Estimates from a network trained on simulations for materials that may not exist (not simulated directly):

Pd3Au2Sn2 (No. 166), neutral V_Sn defect, Sn-rich
functional: ML-r2SCAN
defect formation energy: 1.39 eV